These calculated values have been blurred a little, so none is exact

monoclinic HfO2, Al_Hf-In_Hf pair
functional: approximate HSE06
remark: the host may rearrange around Al_Hf–In_Hf(0)
binding energy (positive if they attract) (Al_Hf(0) + In_Hf(0) → Al_Hf–In_Hf(0)): 2.15 eV